| crystal | symmetry | method | unscreened Drude plasma frequency ħω_p [eV] |
|---|---|---|---|
| Bi3SnO | C2/m | ML-r²SCAN+rVV10 | 2.77 |